Surrogate-model predictions

Formula & Symmetry & Case & Functional & Result \\
\hline
wurtzite GaN & P63mc & Mo on Ga's site next to interstitial K & surrogate HSE06 & binding energy (positive if they attract) (Mo_Ga(0) + K_i(+1) → Mo_Ga–K_i(+1)) 0.29 eV \\
zinc blende SiGe & F$\bar{4}$3m & Zn on the Ge site complexed with W on the Ge site, ordered alloy phase & ML-predicted HSE06 & binding energy (positive if they attract) (W_Ge(+1) + Zn_Ge(-2) → W_Ge–Zn_Ge(-1)) 0.67 eV \\
monoclinic ZrO$_2$ & P2$_1$/c & interstitial F complexed with Lu on the Zr site & estimated HSE06 & binding energy (positive if they attract) (Lu_Zr(-1) + F_i(0) → Lu_Zr–F_i(-1)) 0.36 eV \\
zinc-blende GaSb & F-43m & Ti on Ga's site next to Zn on Ga's site & ML-predicted HSE06 & binding energy (positive if they attract) (between neutral defects) 0.99 eV \\